Surrogate-model predictions for possibly hypothetical materials (not calculations)

Yb3Cd9S16 in P1, No. 1 was studied in ML-r2SCAN+D4, where its shear modulus equals 16.8 GPa. Zr8S5 in P-4m2, No. 115 was studied in ML-DFT-r2SCAN, where its shear modulus equals 52 GPa. CaSn2P3Ru3S7 in Cmmm, No. 65 was studied in ML-r2SCAN+rVV10, where its shear modulus equals 54 GPa. HfTa2W4 in P1, No. 1 was studied in ML-DFT-r2SCAN, where its shear modulus equals 88 GPa.